Calculated results with some random noise added

* β-Si3N4, single Mg atom replacing Si next to an interstitial H atom: approximate HSE06 binding energy for Mg_Si(-1) + H_i(+1) → Mg_Si–H_i(0) 0.91 eV
* polar orthorhombic HfO2, Sr on Hf's site next to interstitial H: approximate HSE06 stabilization energy of the pair in Sr_Hf(-2) + H_i(+1) → Sr_Hf–H_i(-1) -0.01 eV
* α-Al2O3, C at a site normally held by O next to interstitial H: approximate HSE06 (remark: C_O–H_i(+7) may not be converged; C_O(+6) may not be converged) binding energy at E_F = the valence band's top -2.14 eV
* bulk 2H-WSe2, N on Se's site next to P on Se's site: approximate HSE06 reaction energy gain for N_Se(0) + P_Se(0) → N_Se–P_Se(0) 0.26 eV
* 4H-SiC, extra, interstitial carbon atom next to interstitial nitrogen: approximate HSE06 (remark: N_i can rearrange into a lower defect) fixed-charge binding energy (q = -1) 3.16 eV
* cubic GaAs, Ga on As's site next to In on Ga's site: approximate HSE06 reaction energy gain for Ga_As(+1) + In_Ga(0) → Ga_As–In_Ga(+1) 0.49 eV
* wurtzite GaN in P63mc, V_Ga vacancy beside a Mn_Ga substitution: approximate HSE06 binding energy of the -1 complex 0.96 eV
* HfZrO4 in Pc, Ga_Hf-W_Hf pair, an ordered alloy: approximate HSE06 (remark: a level of Ga_Hf–W_Hf may be missing) binding energy (positive if they attract) (Ga_Hf(-1) + W_Hf(0) → Ga_Hf–W_Hf(-1)) 0.01 eV
* c-Si, Co interstitial beside C in place of one Si atom: approximate HSE06 binding energy of the pair in charge state 0 -0.06 eV
* monoclinic ZrO2 in P21/c, Ge_Zr-Sr_Zr pair: approximate HSE06 (remark: the host may rearrange around Ge_Zr–Sr_Zr(+1); a lower state of Ge_Zr–Sr_Zr(+1) may be missing; the host may rearrange around Sr_Zr(0)) association energy for Ge_Zr(+1) + Sr_Zr(0) → Ge_Zr–Sr_Zr(+1) 1.25 eV
* zinc-blende SiGe, C_Si substitutional defect next to the O interstitial, an ordered alloy: approximate HSE06 (remark: C_Si–O_i(0) can rearrange into a lower defect; C_Si(0) can rearrange into a lower defect) binding energy for all-neutral constituents 0.18 eV
* β-Ga2O3, Ge occupying one Ga site next to a single Fe atom replacing Ga: approximate HSE06 complex binding energy for total charge 0 -0.06 eV
* diamond (C), nearest-neighbour configuration of a single B atom replacing C and a single C vacancy: approximate HSE06 (remark: B_C–v_C(-3) may not be converged) reaction energy gain for B_C(-1) + v_C(-2) → B_C–v_C(-3) -1.69 eV
* zinc-blende ZnS in F-43m, Na at a Zn site paired with substitutional Na on the Zn sublattice: approximate HSE06 binding energy (positive if they attract) (between neutral defects) 1.45 eV